# Predictions of a model fitted to DFT for real and hypothetical materials (not calculations)

- CdS(100) (F-43m) on a CuBS2(101) (I-42d) substrate: ML-r2SCAN+rVV10 (remark: this method failed a lab check) work of separation (WoS) 0.9 J/m²
- BiVO4(110) (C2/c) on a LiCoO2(0001) (R-3m) substrate: ML-r2SCAN+rVV10 (remark: this method failed a lab check) work of separation (WoS) 1.4 J/m²